Surrogate-model predictions

[surrogate r²SCAN] zinc selenide [F-43m, No. 216], interstitial S diffusion, zinc-blende, 1+ charge state: migration barrier = 0.79 eV
[ML-HSE06] SiC [P63mc], vanadium migration by the interstitial mechanism, 4H, charge 0: migration barrier = 2.85 eV